Estimates, from a fitted model

Table. ML-estimated transverse sound velocity [km/s].
Zn(HS)2 is 2.25
Ba4V2S13 is 1.99
FeW2 is 2.68
NbSbIr is 2.26
Ta0.95W0.05C is 3.92
Cu2.93Ag0.07SbSe4 is 1.98
HfZr2Sn3 is 2.47
cobalt digermanide (CoGe2) is 2.90
Ti2GaC0.77N0.23 is 4.53
MgV2C (#194) is 4.49
S0.0596Cr2.9204O4 is 4.52
gold trisulfide (Au2S3) (#43) is 1.32
Ti0.8Zr0.2 is 2.71
Ca2.99Mg0.01Fe1.69Al0.31Si3O12 (#230) is 4.84
HoGa7Te3 is 1.95
TiCoN is 4.73